Surrogate-model predictions:

ScPd3 on top of SiGe (001); ML-DFT-r2SCAN; interface energy: 0.11 J/m²
KSbSeS (P1); ML-r2SCAN+rVV10 (remark: without LO-TO splitting); top optical phonon: 319 cm⁻¹